Estimated by a model fitted to DFT

| formula | functional | interfacial work of separation [J m⁻²] |
|---|---|---|
| P-3m1 TiS2(0001) on P42/mmc PtS(100) | surrogate r²SCAN+rVV10 | 1.2 |